Properties predicted by machine learning for real and hypothetical materials (not calculations)

Task: estimate the ML-r2SCAN+U result for CaCuSe₄O₁₀ [#2].
Answer: predicted E_g^dir 2.32 eV

Task: estimate the ML-HSE result for Ba2SiF8 [C2/m].
Answer: predicted E_g^dir 9.12 eV

Task: estimate the ML-r2SCAN+U result for Zn₆Cr₇PtO₂₄ [#9].
Answer: predicted E_g^dir 0.61 eV

Task: estimate the ML-HSE result for Si₁₄H₁₃BClF₂N₃O [#2].
Answer: predicted E_g^dir 3.00 eV

Q: What does ML-HSE give for CaTa₂Se₆ [#2]?
A: The predicted E_g^dir is 1.15 eV.

Q: What does ML-r2SCAN+U give for Ra₂MgWO₆ [#139]?
A: The predicted E_g^dir is 3.37 eV.

Task: estimate the ML-HSE result for C₁₄H₁₂P₂O₈ [#2].
Answer: predicted E_g^dir 4.00 eV

Task: estimate the ML-HSE result for Cs₂CO₃ [#14].
Answer: predicted E_g^dir 5.23 eV

Task: estimate the ML-r2SCAN+rVV10 result for CdAlAsTe [#160].
Answer: predicted E_g^dir 1.22 eV

Task: estimate the ML-r²SCAN result for Ba₃O₂(SO₄) [#36].
Answer: predicted E_g^dir 2.74 eV

Task: estimate the ML-HSE result for K3LiS4 [Pnma].
Answer: predicted E_g^dir 2.91 eV

Task: estimate the ML-r2SCAN+rVV10 result for Cs₂YLiTe₄ [#10].
Answer: predicted E_g^dir 1.03 eV

Q: What does ML-HSE give for Cs₃NaBr₄ [#65]?
A: The predicted E_g^dir is 5.24 eV.

Task: estimate the ML-HSE result for KRa₂AlO₄ [#62].
Answer: predicted E_g^dir 4.80 eV

Q: What does ML-r²SCAN give for Rb₄SrCa₂CdCl₁₂ [#7]?
A: The predicted E_g^dir is 5.05 eV.

Task: estimate the ML-r2SCAN+rVV10 result for Y₂H₄Au₆C₇ [#2].
Answer: predicted E_g^dir 0.75 eV